ML estimates for materials that may not exist (not first-principles results)

As2Ca3Ni5Sn (space group P-6m2, #187) by ML-r2SCAN meta-GGA => reflectance at 633 nm 50.2 %
SrPdPt (space group Imma) by ML-r2SCAN meta-GGA => reflectance at 633 nm 60.7 %
TaTiV12SiIr (space group Pm-3, #200) by ML-r2SCAN meta-GGA => reflectance at 633 nm 64.1 %
Ba2MgRuAs6 (space group Fm-3m, #225) by ML-r2SCAN meta-GGA => reflectance at 633 nm 46.9 %
NiMn2S4 (space group Fd-3m, #227) by ML-r2SCAN meta-GGA => reflectance at 633 nm 35.8 %
Mg3Al8 (space group C2/m, #12) by ML-r2SCAN meta-GGA => reflectance at 633 nm 85.0 %
Zr4SnSiC2 (space group P-6m2, #187) by ML-r2SCAN meta-GGA => reflectance at 633 nm 50.1 %
HgAg2Ga2 (space group P-3m1, #164) by ML-r2SCAN meta-GGA => reflectance at 633 nm 76.3 %